Predictions of a model fitted to DFT for materials that may not exist (not calculations)

crystal  symmetry  functional  interband ε2 (3 eV)
monoclinic Ti2MoNbNi4  P2_1/m  ML-r2SCAN meta-GGA  23.7
rhombohedral ordered Ba1.5Ca4.5Ga3Ru3Rh  R3m  ML-r2SCAN meta-GGA  9.4
hexagonal Y2Ho3Fe3Cu6Sn6  P6_3/mmc  ML-r2SCAN meta-GGA  13.0
trigonal CaAgZn2Ga2  P-3m1  ML-r2SCAN meta-GGA  13.4
tetragonal Ti12PdAl3  I4_1/amd  ML-r2SCAN meta-GGA  15.1
MnPt2Rh  P4/mmm  ML-r2SCAN meta-GGA  16.5
hexagonal LaPd2Zn3  P6/mmm  ML-r2SCAN meta-GGA  8.2
cubic TiNiIrZn  F-43m  ML-r2SCAN meta-GGA  21.7
tetragonal Sr2Ir4GeAs3  P-4m2  ML-r2SCAN meta-GGA  9.0
monoclinic YAg2Pt2  C2/m  ML-r2SCAN meta-GGA  12.7
cubic IrCuAuZn  F-43m  ML-r2SCAN meta-GGA  11.2
orthorhombic Cr3Ir7  Amm2  ML-r2SCAN meta-GGA  29.7
SrAlZnIn8  I4/mmm  ML-r2SCAN meta-GGA  9.2
Hf2AlC  P-3m1  ML-r2SCAN meta-GGA  13.0
tetragonal La2Au3GaAl4  P-4m2  ML-r2SCAN meta-GGA  12.1
tetragonal MnAl7Cu19Rh9  I4/mmm  ML-r2SCAN meta-GGA  11.4